Approximate values from a learned model for real and hypothetical materials

| Formula | Theory | Remark | n-type Schottky barrier [eV] |
|---|---|---|---|
| Ni₃Sn₄ (001) on a RbF (100) substrate | ML-r2SCAN+rVV10 with HSE06 band edges | this method failed a lab check | 2.56 |
| I4/mcm Pt3Ge(101) on P-4m2 AlGaAs2(100) [zincblende (110)] | ML-r2SCAN+rVV10 with HSE06 band edges | this method failed a lab check | 0.91 |
| Pt (111) on a rhombohedral LaAlO₃ (011̄2) substrate | ML-r2SCAN+rVV10 with HSE06 band edges | this method failed a lab check | 3.26 |
| YSi (010) on a Ba₂SnO₃ (001) [Immm] substrate | ML-r2SCAN+rVV10 with HSE06 band edges | this method failed a lab check | -0.08 |
| C2/m Ta2Te3(20-1) on P42/mnm SnO2(110) | ML-r2SCAN+rVV10 with HSE06 band edges | this method failed a lab check | -0.24 |
| Al (110) on a K₂SnCl₆ (110) substrate | ML-r2SCAN+rVV10 with HSE06 band edges | this method failed a lab check | 0.02 |
| FeCo (110) on a FeSi₂ (110) substrate | ML-r2SCAN+rVV10 with HSE06 band edges | this method failed a lab check | 1.13 |
| Cu₃Sn (100) on a hexagonal CdS (0001)A substrate | ML-r2SCAN+rVV10 with HSE06 band edges | this method failed a lab check | 0.55 |
| IrO₂ (110) on a Li₂O (111) substrate, lattice match 2 | ML-r2SCAN+rVV10 with HSE06 band edges | this method failed a lab check | 4.87 |
| Pd₇Se₂ (101̄) on a TeO₂ (101) substrate | ML-r2SCAN+rVV10 with HSE06 band edges | this method failed a lab check | 1.80 |
| Co₂FeAl (110) on a BaSe₃ (100) substrate | ML-r2SCAN+rVV10 with HSE06 band edges | this method failed a lab check | 1.22 |
| NbB₂ (101̄1) on a BeS (110) substrate | ML-r2SCAN+rVV10 with HSE06 band edges | this method failed a lab check | 1.49 |